ML estimates

Within ML-DFT (r2SCAN), Sc6CoBi2 (P-62m) is found to have a saturation magnetization of 0.162 T.
cobalt palladium terbium silicide (CoPdTbSi) (P2_1) was studied in ML-DFT (r2SCAN) (remark: 4f moments left out), where its saturation magnetization equals 0.004 T.
Cu3CrTe2S2 (Cmm2) was studied in ML-DFT (r2SCAN), where its saturation magnetization equals 0.064 T.
PtMo14Zn (Pmm2) was studied in ML-DFT (r2SCAN), where its saturation magnetization equals 0.020 T.
Within ML-r2SCAN+U, MoO2F2 (molybdenum dioxydifluoride) (P-3) is found to have a saturation magnetization of 0.005 T.
Within ML-r2SCAN+U, BaU(GaO3)2 (R-3) is found to have a saturation magnetization of 0.120 T.
Y4CrIr2Rh6 (P2/m) was studied in ML-DFT-PBEsol, where its saturation magnetization equals 0.013 T.
Within ML-DFT (r2SCAN), thorium molybdenum carbide (ThMoC2) (Cmce) is found to have a saturation magnetization of 0.010 T.